the lead indium chloride Pb₂In₃Cl₇ (#36) was studied in ML-r2SCAN + SOC, where its k-linear spin-splitting coefficient of the valence band equals 0.143 eV Å.
NaRbMn2Br6 (R3) was studied in ML-r2SCAN+rVV10 shifted to the HSE06 gap, where its n_o(589 nm) equals 1.9.
V4Si2CBi (P-3m1) was studied in ML-r2SCAN, where its absorptive part of the interband relative permittivity at 1.5 eV equals 26.
the beryllium tin antimonide Be₂SnSb₂ (#36) was studied in ML-r2SCAN+rVV10, where its hole mass parallel to the c-axis equals 0.5 m0.
SrCu₃Al₅ intermetallic (#63) was studied in ML-r2SCAN, where its 633 nm reflectance equals 60 %.
Within ML-r2SCAN+U, the (010) surface of LiCoF4 (P21/c) (from the bulk band edges) is found to have a conduction band minimum below the vacuum level of 7.1 eV.
PrSc3Ag2 (Pmc21) was studied in ML-r2SCAN, where its absorptive part of the interband relative permittivity at 1 eV equals 34.
the cesium cadmium nickel boride Cs₂CdNiB₄ (#147) was studied in ML-r2SCAN, where its 33 component of the elastic stiffness tensor in Voigt notation equals 102 GPa.